## K$_{2}$Ge$_{2}$V$_{2}$OSe$_{7}$ (P2$_{1}$)
ML-r²SCAN+U+rVV10 results
modulus of rigidity (G): 11 GPa

## CdP$_{2}$O$_{6}$(10-11) (P-31m)
ML-RPBE results
RPBE-calculated nitrogen adsorption energy ΔE_N*: 2.8 eV

## Ga$_{5}$Ge$_{22}$Si$_{14}$Te$_{9}$Se$_{50}$ glass (at.%)
ML-r²SCAN+D3 results
remark: a learned potential made the glass
formation energy per atom (ΔE$_{f}$): -0.2 eV per atom

## Mg$_{5}$Si(30-31) (P-62m)
ML-DFT-r2SCAN results
vacuum work function: 3.7 eV

## SnZn$_{2}$O$_{4}$ (Cmmm), substitutional nitrogen on the oxygen site (N$_{O}$), in the growth that favours it most
ML-r²SCAN with HSE06 band edges results
remark: further charges may be stable
formation energy ΔE$_{f}$ with the Fermi level at the center of the bandgap: 2.9 eV

## amorphous Mg16Sb11S73
ML-r²SCAN+rVV10 results
remark: a learned potential made the glass
mass density ρ$_{m}$: 2.8 g/cm³

## RbCu5Te4 (P2/c)
ML-DFT-r2SCAN results
ΔH$_{f}$: -0.3 eV per atom

## Au$_{7}$Pd$_{60}$OsLa$_{8}$ (R-3m)
ML-DFT-r2SCAN results
estimated band-gap energy: 0.0 eV